Machine-learning estimates for known or invented materials (not first-principles results)

Zr₈Pb₂C₇ (No. 166)
functional: ML-r2SCAN
plasma frequency: 3.47 eV